Estimated by a model fitted to DFT

At the estimated r2SCAN+rVV10 level, orthorhombic RuB₂(110) on top of hexagonal MgB₂(0001) shows a work of separation (WoS) of 4.48 J/m². At the estimated r2SCAN+rVV10 level, α-V₃S(110) on top of tetragonal WB(001) shows a work of separation (WoS) of 4.2 J/m². At the estimated r2SCAN+rVV10 level, Pt₃Sn(111)/NiSi₂(111) (remark: this method has passed no lab check, and failed one on pairs that react) shows an interfacial cleavage energy of 3.08 J/m². According to estimated r2SCAN+rVV10, Sr(111)/Na₂O(110) (remark: this method failed a lab check: a work of adhesion's change between two substrates) has an interfacial cleavage energy of 1.02 J/m². At the estimated r2SCAN+rVV10 level, bcc Na(110) on top of cubic Ti₂C(100) shows a work of separation (WoS) of 1 J/m². At the estimated r2SCAN+rVV10 level, Pm-3m ScRh3(100) on I-42d CuAlTe2(001) (remark: this method failed a lab check: work of separation) shows a work of separation (WoS) of 2.7 J/m². According to estimated r2SCAN+rVV10, orthorhombic NiSi(001) on top of cubic NaF(100) (remark: this method failed a lab check: work of separation) has a work of separation (WoS) of 0.59 J/m². At the estimated r2SCAN+rVV10 level, fcc Cu(100) on top of orthorhombic BaSiO₃(001) (remark: this method failed a lab check: work of separation) shows a work of separation (WoS) of 0.69 J/m². According to estimated r2SCAN+rVV10, P63mc ZnS(0001)A [4H polytype] on P-3m1 MgBr2(0001) has a work of separation (WoS) of 0.15 J/m². According to estimated r2SCAN+rVV10, orthorhombic CaAg(001) on top of orthorhombic Co₂Si(100) has a work of separation (WoS) of 2.61 J/m². At the estimated r2SCAN+rVV10 level, Mg(0001) on Nb2C(01−12) (anti-CdI2 structure) (remark: this method has passed no lab check, and failed one on pairs that react) shows an interfacial cleavage energy of 2.3 J/m². At the estimated r2SCAN+rVV10 level, hexagonal ScB₂(10-11) on top of tetragonal Mo₅Si₃(110) shows a work of separation (WoS) of 3.83 J/m². At the estimated r2SCAN+rVV10 level, rhombohedral KErS₂(10-14) on top of orthorhombic FeSe₂(101) shows a work of separation (WoS) of 0.67 J/m². At the estimated r2SCAN+rVV10 level, Rh(111)/C-ended Ti₃AlC(001) (remark: this method has passed no lab check, and failed one on pairs that react) shows an interfacial cleavage energy of 4.66 J/m². At the estimated r2SCAN+rVV10 level, Pt(001) on YAlO3(001) (orthorhombic perovskite structure) (remark: this method failed a lab check: a work of adhesion's change between two substrates) shows an interfacial cleavage energy of 1.64 J/m². According to estimated r2SCAN+rVV10, fluorite CaF₂(110) on top of rhombohedral CaCN₂(01-12) has a work of separation (WoS) of 1.11 J/m².